Rough figures, taken from calculations and perturbed at random

orthorhombic hafnium oxide (HfO2) (space group Pca21), La–Mg defect pair (La_Hf–Mg_Hf) / approximate HSE06 / (0/-) CTL above the VBM: 0.85 eV
3C-GaP, S–Te defect pair (S_P–Te_P) / approximate HSE06 (remark: the host may rearrange around S_P–Te_P(0)) / complex binding energy for S_P^{+} + Te_P^{+} + 2 e⁻ ⇌ (S_P-Te_P)^{0} (positive means attraction): 0.81 eV
diamond-cubic Ge (space group Fd-3m), Sn on Ge's site next to a vacancy of Ge / approximate HSE06 / complex binding energy for Sn_Ge^{0} + Va_Ge^{2-} ⇌ (Sn_Ge-Va_Ge)^{2-} (positive means attraction): 1.11 eV
zircon (ZrSiO4), La–Y defect pair (La_Zr–Y_Zr) / approximate HSE06 / complex binding energy for Fermi energy at mid-gap (positive means attraction): -0.16 eV
monoclinic ZrO2 (space group P21/c), Ge–vacancy defect pair (Ge_Zr–Va_O) / approximate HSE06 / (2+/0) CTL below the CBM: 2.18 eV
monoclinic indium gallium zinc oxide (InGaZnO4) (space group P2/m), Sn–vacancy defect pair (Sn_Ga–Va_In), an ordered alloy / approximate HSE06 (remark: Sn_Ga–v_In(-1) can rearrange into a lower defect; Sn_Ga–v_In can rearrange into a lower defect) / complex binding energy for Sn_Ga^{+} + Va_In^{2-} ⇌ (Sn_Ga-Va_In)^{-} (positive means attraction): 0.94 eV
beta-Ga2O3, Ca–Li defect pair (Ca_Ga–Li_i) / approximate HSE06 / complex binding energy for neutral pair from neutral constituents (positive means attraction): 4 eV
hafnon (HfSiO4), La–P defect pair (La_Hf–P_Si) / approximate HSE06 / complex binding energy for La_Hf^{-} + P_Si^{-} ⇌ (La_Hf-P_Si)^{2-} (positive means attraction): 0.22 eV
4H-SiC (space group P63mc), Mg–Mg defect pair (Mg_Si–Mg_Si) / approximate HSE06 (remark: Mg_Si–Mg_Si can rearrange into a lower defect) / (0/-) CTL above the VBM: 1.02 eV
ordered ferroelectric HfZrO4 (space group Pc), Si interstitial migration, 4+ charge state / approximate r2SCAN / ΔE_m ([1 0 0] direction): 2.16 eV
rutile SnO2 (space group P42/mnm), F on O's site next to Sb on Sn's site / approximate HSE06 / complex binding energy for neutral pair from neutral constituents (positive means attraction): -0.14 eV
cubic In2O3, Hf–N defect pair (Hf_In–N_O) / approximate HSE06 (remark: Hf_In–N_O(+3) has rearranged away from the named sites) / (3+/2+) CTL above the VBM: 1.19 eV
wurtzite AlN (space group P63mc), C–C defect pair (C_N–C_N) / approximate HSE06 (remark: C_N–C_N(+4) may not be converged; C_N(+5) may not be converged) / complex binding energy for Fermi energy at the valence band edge (positive means attraction): 2.21 eV
cubic Sc2O3 (space group Ia-3), vacancy of Sc next to interstitial H / approximate HSE06 (remark: the host may rearrange around v_Sc–H_i(+2); the host may rearrange around v_Sc–H_i(+1)) / (2+/+) CTL above the VBM: 0.56 eV
anatase TiO2 (space group I41/amd), oxygen–titanium divacancy (Va_O–Va_Ti) / approximate HSE06 (remark: the host may rearrange around v_O–v_Ti(+1); the host may rearrange around v_Ti(-1)) / complex binding energy for Va_O^{2+} + Va_Ti^{-} ⇌ (Va_O-Va_Ti)^{+} (positive means attraction): 1.11 eV
sinoite (Si2N2O), F–H defect pair (F_O–H_i) / approximate HSE06 / complex binding energy for F_O^{-} + H_i^{-} ⇌ (F_O-H_i)^{2-} (positive means attraction): 0.09 eV
garnet Y3Al5O12 (space group Ia-3d), Pd interstitial migration, 2+ charge state / approximate r2SCAN / migration barrier for 3D percolation: 0.35 eV
α-Al2O3 (space group R-3c), C on Al's site next to Y on Al's site / approximate HSE06 / complex binding energy for C_Al^{+} + Y_Al^{0} ⇌ (C_Al-Y_Al)^{+} (positive means attraction): 0.04 eV
hexagonal GaN, Be–Ca defect pair (Be_Ga–Ca_Ga) / approximate HSE06 / complex binding energy for Be_Ga^{0} + Ca_Ga^{0} ⇌ (Be_Ga-Ca_Ga)^{0} (positive means attraction): 1.44 eV
tetragonal SrTiO3, La–H defect pair (La_Sr–H_i) / approximate HSE06 (remark: sensitive to the host's soft mode; the perfect host can distort, which the reference lacks) / complex binding energy for La_Sr^{+} + H_i^{+} ⇌ (La_Sr-H_i)^{2+} (positive means attraction): -0.01 eV
α-quartz GeO2 (space group P3121), La interstitial migration, 3+ charge state / approximate r2SCAN / ΔE_m ([0 0 1] direction): 0.66 eV
cubic zinc telluride (ZnTe) (space group F-43m), N–vacancy defect pair (N_Te–Va_Zn) / approximate HSE06 (remark: N_Te–v_Zn can rearrange into a lower defect) / complex binding energy for Fermi energy at mid-gap (positive means attraction): -0.74 eV
2H-MoS2, Se–vacancy defect pair (Se_S–Va_Mo) / approximate HSE06 (remark: Se_S–v_Mo(-3) may not be converged) / (2-/3-) CTL above the VBM: 1.85 eV
fcc Cu (space group Fm-3m), vacancy-assisted diffusion of substitutional Ag on Cu sites / approximate r2SCAN / migration barrier for 3D percolation: 1.1 eV